At the ML-r2SCAN+rVV10 level, a Fe(100) contact to 1L MoTe$_{2}$ shows a unrelaxed work of separation of 1.21 J/m². At the ML-r2SCAN level, Li$_{3}$Y$_{6}$VO$_{16}$ in P$\bar{3}$m1 shows an electronic permittivity by r2SCAN of 4.18.